Hf4CAs3 in P63/mmc, (10-10) surface
functional: ML-r2SCAN meta-GGA
γ$_{surf}$: 1.46 J m⁻²

amorphous As60Ga40 oxide
functional: ML-r2SCAN+rVV10
remark: a learned potential made the glass
formation energy E$_f$: -1.74 eV per atom

monolayer GeS/Pt$_3$Sn(111) interface
functional: ML-r2SCAN+rVV10 with HSE06 band edges
remark: this method failed a lab check
electron barrier height: 1.18 eV

CaSi2Se5 in Pbam
functional: ML-r2SCAN+D4
bulk modulus B: 33.6 GPa